# ML estimates for materials that may not exist (not simulated directly)

formula  functional  Ec − EF at the interface [eV]
film of Zr (0001) on K2NiF4-structured Sr2TiO4 (001)  ML-r²SCAN+rVV10 with HSE06 band edges  -0.23